Surrogate-model predictions

| Formula | Space group | Case | Theory | Remark | Result |
|---|---|---|---|---|---|
| InP | - | pair made of substitutional Sc on the In site and a P-site vacancy (ScIn–VP) | ML-estimated HSE06 | - | binding energy (positive if they attract) (Sc_In(0) + v_P(+3) → Sc_In–v_P(+3)) -0.04 eV |
| Si$_2$N$_2$O | Cmc2$_1$ | pair made of an O-on-N antisite defect and Ni in an interstitial position (O$_\text{N}$–Ni$_\text{i}$) | ML-predicted HSE06 | - | binding energy (positive if they attract) (between neutral defects) 1.11 eV |
| α-CaF$_2$ | - | pair made of substitutional C on the F site and substitutional Ga on the F site (CF–GaF) | estimated HSE06 | shallow levels aren't counted | transition level above valence band (-2/-3) 8.06 eV |
| Si | - | pair made of Cu in an interstitial position and Fe in an interstitial position (Cu$_\text{i}$–Fe$_\text{i}$) | ML-predicted HSE06 | shallow levels aren't counted | transition level above valence band (+1/0) 0.92 eV |
| β-Ga$_2$O$_3$ | - | pair made of substitutional Mo on the Ga site and substitutional Si on the O site (MoGa–SiO) | ML-predicted HSE06 | shallow levels aren't counted | transition level above valence band (+2/+1) 2.1 eV |
| AlN | - | pair made of substitutional As on the N site and substitutional Te on the N site (AsN–TeN) | surrogate HSE06 | - | binding energy (positive if they attract) (As_N(0) + Te_N(-1) → As_N–Te_N(-1)) 0.44 eV |
| h-BN | - | pair made of substitutional Sc on the B site and Be in an interstitial position (Sc$_\text{B}$–Be$_\text{i}$) | ML-predicted HSE06 | - | binding energy (positive if they attract) (Sc_B(0) + Be_i(0) → Sc_B–Be_i(0)) 1.34 eV |
| CdTe | - | interstitial Pd (Pd$_\text{i}$) diffusion, singly positive | estimated r2SCAN | - | migration barrier 0.34 eV |
| β-Si$_3$N$_4$ | - | nitrogen divacancy (VN–VN) | surrogate HSE06 | shallow levels aren't counted | transition level above valence band (-1/-2) 3.48 eV |
| polar orthorhombic HfO$_2$ | Pca2$_1$ | interstitial Ru (Ru$_\text{i}$) diffusion, doubly positive | ML-estimated r2SCAN | - | migration barrier 3.11 eV |
| CuAu-I ordered InGaAs2 | P-4m2 | Li on Ga's site next to Zn on Ga's site, an ordered alloy | ML-HSE06 | shallow levels aren't counted | transition level below conduction band (0/-1) 0.54 eV |
| 4H-SiC | P63mc | Au on C's site next to Hf on Si's site | ML-HSE06 | - | binding energy (positive if they attract) (Au_C(-2) + Hf_Si(0) → Au_C–Hf_Si(-2)) 0.73 eV |
| Ge | - | pair made of an As substitutional and K in an interstitial position (As$_\text{Ge}$–K$_\text{i}$) | ML-HSE06 | shallow levels aren't counted | transition level above valence band (+2/0) 0.56 eV |
| MgO | Fm-3m | Fe migration by the vacancy mechanism, rock-salt, on Mg's site, paired with a vacancy of Mg, charge -1 | ML-predicted HSE06 | - | migration barrier 2.21 eV |
| ceria (CeO$_2$) | Fm$\bar{3}$m | pair made of substitutional Cd on the Ce site and substitutional Re on the Ce site (CdCe–ReCe) | estimated HSE06 | - | binding energy (positive if they attract) (Cd_Ce(-2) + Re_Ce(0) → Cd_Ce–Re_Ce(-2)) 0.38 eV |
| HfZrO$_4$ | Pc | pair made of substitutional Cu on the Zr site and substitutional Y on the Zr site (CuZr–YZr), ordered alloy structure | ML-HSE06 | shallow levels aren't counted | transition level above valence band (-3/-4) 3.27 eV |
| 2H-MoS$_2$ | - | pair made of F in an interstitial position and H in an interstitial position (F$_\text{i}$–H$_\text{i}$) | ML-HSE06 | - | binding energy (positive if they attract) (between neutral defects) 1.89 eV |
| sphalerite (ZnS) | - | pair made of substitutional Ga on the Zn site and substitutional Ge on the Zn site (GaZn–GeZn) | surrogate HSE06 | - | binding energy (positive if they attract) (Ga_Zn(-1) + Ge_Zn(0) → Ga_Zn–Ge_Zn(-1)) 0.26 eV |
| rhombohedral LaAlO$_3$ | R$\bar{3}$c | interstitial Ta (Ta$_\text{i}$) diffusion, doubly positive | ML-predicted r2SCAN | - | migration barrier 1.86 eV |
| ZrSiO$_4$ | I4$_1$/amd | pair made of substitutional As on the Zr site and substitutional Sr on the Si site (AsZr–SrSi) | ML-estimated HSE06 | - | binding energy (positive if they attract) (As_Zr(+1) + Sr_Si(0) → As_Zr–Sr_Si(+1)) 1.34 eV |
| ZnO | - | interstitial Fe (Fe$_\text{i}$) diffusion, triply positive | ML-r2SCAN | - | migration barrier 0.81 eV |
| zinc-blende GaAs | F-43m | Fe on Ga's site next to interstitial Na | ML-estimated HSE06 | - | binding energy (positive if they attract) (between neutral defects) 1.35 eV |
| wurtzite GaN | P63mc | As on N's site next to La on Ga's site | ML-predicted HSE06 | - | binding energy (positive if they attract) (between neutral defects) -0.29 eV |
| monoclinic ZrO$_2$ | - | pair made of substitutional Ba on the Zr site and substitutional C on the O site (BaZr–CO) | estimated HSE06 | shallow levels aren't counted | transition level above valence band (+2/-1) 3.34 eV |
| 2H-WSe$_2$ | P6$_3$/mmc | pair made of substitutional C on the Se site and substitutional La on the W site (CSe–LaW) | ML-predicted HSE06 | shallow levels aren't counted | transition level below conduction band (-1/-2) 0.37 eV |
| GaP | - | pair made of substitutional Ba on the Ga site and substitutional Zr on the Ga site (BaGa–ZrGa) | ML-estimated HSE06 | shallow levels aren't counted | transition level above valence band (+2/+1) 0.03 eV |
| alpha-Al$_2$O$_3$ | - | pair made of substitutional Na on the Al site and H in an interstitial position (Na$_\text{Al}$–H$_\text{i}$) | ML-HSE06 | shallow levels aren't counted | transition level above valence band (0/-1) 1.19 eV |
| tetragonal SnO | P4/nmm | interstitial vanadium diffusion, doubly positive | ML-predicted r2SCAN | - | migration barrier 0.92 eV |
| cubic Y$_2$O$_3$ | - | pair made of substitutional Si on the Y site and Be in an interstitial position (Si$_\text{Y}$–Be$_\text{i}$) | ML-estimated HSE06 | shallow levels aren't counted | transition level below conduction band (-1/-2) 0.33 eV |
| ZnTe | - | interstitial Cr (Cr$_\text{i}$) diffusion, singly positive | estimated r2SCAN | - | migration barrier 0.59 eV |
| bixbyite Sc$_2$O$_3$ | Ia$\bar{3}$ | interstitial Sn (Sn$_\text{i}$) diffusion, doubly positive | ML-estimated r2SCAN | - | migration barrier 1.67 eV |
| c-In$_2$O$_3$ | - | pair made of substitutional Nb on the In site and substitutional S on the O site (NbIn–SO) | ML-predicted HSE06 | - | binding energy (positive if they attract) (Nb_In(+2) + S_O(+2) → Nb_In–S_O(+4)) -1.12 eV |